Machine-learning estimates, not calculations

When the Ca-Ni pair (Ca(B)–Niᵢ) in h-boron nitride (space group P6₃/mmc) is calculated with estimated HSE06, the binding energy (positive if they attract) (Ca_B(-1) + Ni_i(+1) → Ca_B–Ni_i(0)) is 2.45 eV.
When a defect pair of Sc at a substitutional site and vanadium at an interstitial site in silicon (Si) is calculated with ML-predicted HSE06 (remark: shallow levels aren't counted), the transition level above valence band (+1/0) is 0.77 eV.
When the Br-N pair (Br(O)–Nᵢ) in monoclinic hafnium oxide is calculated with ML-HSE06, the binding energy (positive if they attract) (Br_O(+1) + N_i(+2) → Br_O–N_i(+3)) is -0.18 eV.
We ran ML-predicted HSE06 on the Y-vacancy pair (Y(Si)–V(Si)) in sinoite (disilicon dinitride oxide) (remark: shallow levels aren't counted) and found that its transition level above valence band (-4/-5) is 5.07 eV.
When B on In's site next to Ca on In's site in zinc-blende InP (space group F-43m) is calculated with ML-estimated HSE06, the binding energy (positive if they attract) (B_In(0) + Ca_In(-1) → B_In–Ca_In(-1)) is 0.18 eV.
When the La-Se pair (La(Ti)–Se(O)) in rutile titanium dioxide (space group P4₂/mnm) is calculated with estimated HSE06, the binding energy (positive if they attract) (between neutral defects) is 0.59 eV.
When a defect pair of N at an interstitial site and vanadium at an interstitial site in bixbyite scandium oxide is calculated with ML-estimated HSE06 (remark: shallow levels aren't counted), the transition level above valence band (-2/-3) is 5.66 eV.
When the N-vacancy pair (N(As)–V(B)) in c-boron arsenide is calculated with ML-HSE06 (remark: shallow levels aren't counted), the transition level above valence band (-1/-2) is 1.05 eV.
When Al on Si's site next to F on C's site in 4H-SiC (space group P63mc) is calculated with surrogate HSE06, the binding energy (positive if they attract) (Fermi level at the conduction band's bottom) is 0.99 eV.
When As on Ge's site next to Nb on Si's site in zinc-blende SiGe (space group F-43m) (an ordered alloy) is calculated with ML-estimated HSE06, the binding energy (positive if they attract) (As_Ge(+1) + Nb_Si(+1) → As_Ge–Nb_Si(+2)) is -0.05 eV.
We ran ML-r2SCAN on B migration by the interstitial mechanism in GaSb (space group F-43m) (zinc-blende, charge -1) and found that its migration barrier is 0.6 eV.
When interstitial Cu diffusion in tetragonal tin monoxide (charge state +2) is calculated with ML-estimated r2SCAN, the migration barrier is 0.64 eV.
We ran ML-predicted HSE06 on the Y-Co pair (Y(Ga)–Coᵢ) in gallium nitride (GaN) and found that its binding energy (positive if they attract) (Y_Ga(0) + Co_i(+2) → Y_Ga–Co_i(+2)) is 0.22 eV.
We ran ML-predicted HSE06 on the Se-vacancy pair (Se(N)–V(N)) in aluminum nitride (AlN) (remark: shallow levels aren't counted) and found that its transition level above valence band (+1/0) is 3.98 eV.
When the Mn-Fe pair (Mn(Zn)–Feᵢ) in zinc oxide (ZnO) is calculated with ML-predicted HSE06 (remark: shallow levels aren't counted), the transition level above valence band (+2/+1) is 1.27 eV.
When La on Y's site next to interstitial Fe in cubic Y2O3 (space group Ia-3) is calculated with estimated HSE06 (remark: shallow levels aren't counted), the transition level above valence band (+3/+2) is 1.29 eV.
When the La-Se pair (La(Ga)–Se(O)) in IGZO (InGaZnO₄) (space group P2/m) (chemically ordered alloy) is calculated with ML-estimated HSE06, the binding energy (positive if they attract) (La_Ga(0) + Se_O(+1) → La_Ga–Se_O(+1)) is 0.35 eV.
We ran ML-estimated HSE06 on interstitial Co next to interstitial Cu in ZnTe (space group F-43m) (remark: shallow levels aren't counted) and found that its transition level above valence band (+2/0) is 1.52 eV.
When interstitial W diffusion in cadmium telluride (CdTe) (charge state +4) is calculated with surrogate r2SCAN, the migration barrier is 1.32 eV.
We ran estimated r2SCAN on migration of the P(O)–V(O) pair in hexagonal lanthanum oxide (charge state -1) and found that its migration barrier is 2.76 eV.
When Sc on Si's site next to Zr on Si's site in beta-Si3N4 (space group P63/m) is calculated with surrogate HSE06, the binding energy (positive if they attract) (Sc_Si(-1) + Zr_Si(-2) → Sc_Si–Zr_Si(-3)) is -0.76 eV.
We ran ML-predicted HSE06 on the S-Ni pair (S(O)–Niᵢ) in beta-gallium oxide (space group C2/m) (remark: shallow levels aren't counted) and found that its transition level below conduction band (+4/+2) is 3.14 eV.
When the Mo-Ga pair (Mo(Ga)–Gaᵢ) in gallium arsenide (GaAs) is calculated with ML-estimated HSE06 (remark: shallow levels aren't counted), the transition level above valence band (+1/0) is 0.76 eV.
We ran ML-r2SCAN on interstitial Bi diffusion in bulk 2H-tungsten diselenide (charge state +1) and found that its migration barrier is 1.38 eV.
We ran ML-predicted HSE06 on In on Al's site next to interstitial Ni in alpha-Al2O3 (space group R-3c) and found that its binding energy (positive if they attract) (Fermi level at mid-gap) is 0.15 eV.
We ran ML-estimated HSE06 on the As-W pair (As(Ge)–W(Ge)) in argutite (germanium dioxide) (remark: shallow levels aren't counted) and found that its transition level above valence band (+1/0) is 3.45 eV.
When migration of the H(C)–V(C) pair in rock-salt titanium carbide is calculated with surrogate r2SCAN, the migration barrier is 2.59 eV.
When the vacancy-Co pair (V(O)–Coᵢ) in tetragonal rutile tin dioxide is calculated with estimated HSE06, the binding energy (positive if they attract) (between neutral defects) is 0.71 eV.
When the C-Mn pair (C(Zr)–Mnᵢ) in monoclinic zirconia (space group P2₁/c) is calculated with ML-estimated HSE06, the binding energy (positive if they attract) (C_Zr(0) + Mn_i(+4) → C_Zr–Mn_i(+4)) is 2.08 eV.
When migration of the Br(Se)–V(Se) pair in zinc selenide (ZnSe) (charge state +3) is calculated with ML-r2SCAN, the migration barrier is 1.49 eV.
We ran surrogate r2SCAN on Ta migration by the interstitial mechanism in AlAs (space group F-43m) (zinc-blende, charge +2) and found that its migration barrier is 2.07 eV.
We ran ML-predicted HSE06 on the As-Br pair (As(O)–Br(O)) in ordered Hf₀.₅Zr₀.₅O₂ (space group Pc) (chemically ordered alloy) and found that its binding energy (positive if they attract) (Fermi level at the conduction band's bottom) is 0.55 eV.